Formula & Symmetry & Functional & Reflectance (633 nm) [%] \\
\hline
Ca5 Ni1 Zn14 Zr1 & #140 & ML-r2SCAN meta-GGA & 65.8 \\
Be1 Ga6 In8 Mg3 Nb2 & #115 & ML-r2SCAN meta-GGA & 66.7 \\
Ag3 Au8 Sb2 Y3 Zr3 & #189 & ML-r2SCAN meta-GGA & 51.3 \\
Ge1 Pt1 Sc1 & #107 & ML-r2SCAN meta-GGA & 48.1 \\
Ac1 Fe1 Rh6 & #225 & ML-r2SCAN meta-GGA & 72.1 \\
La2CrIr3Ge4 & P-4m2 & ML-r2SCAN meta-GGA & 49.7 \\
Ag1 Ba1 Zn11 & #12 & ML-r2SCAN meta-GGA & 73.5 \\
Pu1 S4 Ta1 & #12 & ML-r2SCAN+rVV10 & 34.9 \\
Au1 B1 Ti2 & #63 & ML-r2SCAN meta-GGA & 52.5 \\
Nb7Co4Si2Mo5 & P-6m2 & ML-r2SCAN meta-GGA & 60.8 \\
Ag9 Hf2 Sb3 V1 & #11 & ML-r2SCAN meta-GGA & 54.2 \\
Bi1 Mg3 Ru1 & #63 & ML-r2SCAN+rVV10 & 47.1 \\